{"compound": "CaRbTeF", "space_group": "P4/nmm", "method": "ML-HSE06", "predicted band gap [eV]": 3.32}